Machine-learning estimates, not calculations

When TaB2(10-12) [P6/mmm]/PmPo(100) [Fm-3m] is calculated with ML-r2SCAN+rVV10, the W_sep is 2.27 J m-2. We ran ML-r2SCAN+rVV10 on LuS(100) [Fm-3m]/V3Si(110) [Pm-3n] and found that its W_sep is 2.29 J m-2. We ran ML-r2SCAN+rVV10 on WB2(0001) [P6_3/mmc]/ZnGeO3(0001) [R-3] (remark: this method failed a lab check: work of separation) and found that its W_sep is 2.24 J m-2. When C2/m MnPS3(001) on I41/amd TbVO4(110) is calculated with ML-r2SCAN+rVV10, the W_sep is 0.37 J m-2. When LuPd(110) [Pm-3m]/SrMg2Bi2(0001) [P-3m1] is calculated with ML-r2SCAN+rVV10 (remark: this method failed a lab check: work of separation), the W_sep is 1.38 J m-2. We ran ML-r2SCAN+rVV10 on TaN(100) [Fm-3m]/Nb3Al2C(100) [P4_132] and found that its W_sep is 3.92 J m-2. When Nb(110) deposited on CaWO4(001) (scheelite type) is calculated with ML-r2SCAN+rVV10 (remark: this method failed a lab check: a work of adhesion's change between two substrates), the W_sep is 1.61 J m-2. When Fm-3m ZrN(100) on R-3m RbLuO2(10-14) is calculated with ML-r2SCAN+rVV10 (remark: this method failed a lab check: work of separation), the W_sep is 1.45 J m-2.